Compound	Space group	Method	States at Fermi level [per eV per atom]
lutetium beryllium carbide Lu2BeC2	I4/mmm, no. 139	ML-r2SCAN	0.18
Zr5Ge2Sb	I4/mcm	ML-r2SCAN	0.8
AlZn2Ni6Ag2As3	P21/m, no. 11	ML-r2SCAN	0.40
Ca-Cu-Zn compound CaCu4Zn	F-43m, no. 216	ML-r2SCAN	0.48